formula; space group; functional; universal anisotropy index
CaZr₃N₃; P2₁/m, monoclinic; ML-DFT (r2SCAN); 0.17
Ni5Al3; P63/mcm; ML-DFT (r2SCAN); 0.7
YRhIr₆; P4/mmm, tetragonal; ML-DFT (r2SCAN); 0.4
InSc₃C₂S₂; P3m1, trigonal; ML-DFT (r2SCAN); 0.08
Y₃AuZn₂; P4/mmm, tetragonal; ML-DFT (r2SCAN); 0.20
Mg₂PtIrO₈; Cmmm, orthorhombic; ML-DFT (r2SCAN); 2.5
Au₅Ti₄; I4/mmm, tetragonal; ML-DFT (r2SCAN); 1.7
Ca₆Y₄GaFe₆As₆N₈; C2/c, monoclinic; ML-DFT (r2SCAN); 0.3